Surrogate-model predictions

estimated r2SCAN+rVV10 run on hexagonal C(0001) on tetragonal Ba2Nb5O9(001) finished: work of separation = 1.03 J/m²
estimated r2SCAN+rVV10 run on cubic HfRu(110) on trigonal Sm2O2S(01-11) (remark: this method failed a lab check: work of separation) finished: work of separation = 2.09 J/m²
estimated r2SCAN+rVV10 run on Fm-3m ScB12(110) on Fd-3m ZrW2(110) finished: work of separation = 6.55 J/m²
estimated r2SCAN+rVV10 run on F-43m BeSe(111)A on Fm-3m ZrO2(111) finished: work of separation = 1.7 J/m²
estimated r2SCAN+rVV10 run on fcc Al(100) on cubic BaNbO3(110) finished: work of separation = 1.43 J/m²
estimated r2SCAN+rVV10 run on orthorhombic FeAl3Si2(001) on ZrSi2-type HfGe2(010) finished: work of separation = 2.64 J/m²
estimated r2SCAN+rVV10 run on Im-3m W(100) on Fm-3m Al(110) finished: work of separation = 4.95 J/m²
estimated r2SCAN+rVV10 run on cubic SrTiO3(110) on columbite MgNb2O6(010) finished: work of separation = 1.44 J/m²
estimated r2SCAN+rVV10 run on fcc Co(100) on wurtz-stannite Cu2ZnSiS4(010) (remark: this method failed a lab check: work of separation) finished: work of separation = 1.39 J/m²
estimated r2SCAN+rVV10 run on P4/mmm Sr2Nb5O9(001) on Pca21 PtGeSe(010) (remark: this method failed a lab check: work of separation) finished: work of separation = 1.54 J/m²
estimated r2SCAN+rVV10 run on Pt3Sn(111) in contact with ZrSi(210) (remark: this method has passed no lab check, and failed one on pairs that react) finished: work of separation = 3.4 J/m²
estimated r2SCAN+rVV10 run on cubic LaPd3(100) on cubic ZrMo2(100) finished: work of separation = 4.38 J/m²
estimated r2SCAN+rVV10 run on orthorhombic V3B4(001) on zircon-type HfSiO4(110) (remark: this method failed a lab check: work of separation) finished: work of separation = 1.81 J/m²
estimated r2SCAN+rVV10 run on P4/mmm TiAl(001) on I41md NbAs(103) finished: work of separation = 4.08 J/m²
estimated r2SCAN+rVV10 run on NiAl(110) in contact with B-terminated MgB2(0001) (remark: this method has passed no lab check, and failed one on pairs that react) finished: work of separation = 4.08 J/m²
estimated r2SCAN+rVV10 run on cubic Ir(100) on cubic CsPbBr3(100) (remark: this method failed a lab check: work of separation) finished: work of separation = 1.02 J/m²
estimated r2SCAN+rVV10 run on orthorhombic Y4C5(100) on hexagonal ZnS(10-10) [4H polytype] (remark: this method failed a lab check: work of separation) finished: work of separation = 1.81 J/m²
estimated r2SCAN+rVV10 run on fcc Pt(111) on tetragonal CrO2(110) finished: work of separation = 1.55 J/m²
estimated r2SCAN+rVV10 run on B2 PrMg(100) on L10 MnPt(101) finished: work of separation = 2.81 J/m²
estimated r2SCAN+rVV10 run on tetragonal ZrSiSe(001) on cubic SrF2(111) (remark: this method failed a lab check: work of separation) finished: work of separation = 0.32 J/m²
estimated r2SCAN+rVV10 run on cubic Ca(100) on CsCl-type NdCd(110) finished: work of separation = 1.27 J/m²
estimated r2SCAN+rVV10 run on I-4 Ni3P(100) on F-43m CdSe(100) (remark: this method failed a lab check: work of separation) finished: work of separation = 1.86 J/m²
estimated r2SCAN+rVV10 run on Au(001) in contact with C54-type TiSi2(111) (remark: this method has passed no lab check, and failed one on pairs that react) finished: work of separation = 2.29 J/m²
estimated r2SCAN+rVV10 run on hexagonal Mg(0001) on tetragonal CuAu(101) finished: work of separation = 2.36 J/m²